Crystal  Symmetry  Method  Remark  Highest zone-center phonon frequency [cm-1]
ordered GeTe0.25Se0.1875S0.5625  Fdd2, #43  ML-r²SCAN  without LO-TO splitting  284
Hg3(PO4)Cl  P213, #198  ML-r²SCAN  without LO-TO splitting  1047
Sr2CrZrO6  I4/m, #87  ML-r2SCAN+U  without LO-TO splitting  822
MgZrNi2Bi2  I-42d, #122  ML-r²SCAN  without LO-TO splitting  233